# Surrogate-model predictions (not first-principles results)

Formula, Functional, Remark, ΔV_T [V]
amorphous SiO2/HfO2 stack with an oxide layer whose cations are 75% beryllium and 25% neodymium, ML-r²SCAN, a learned potential made the glass; this method failed a lab check; the HfO2 is largely crystalline, -0.143